Learned estimates of DFT results for materials that may not exist.

Formula  Theory  Remark  Interfacial work of adhesion (bounded above by 2γ of the metal) [J/m2]
Al(111) on LaScO3(001) (orthorhombic perovskite structure)  ML-r2SCAN+rVV10  this method failed a lab check  1.3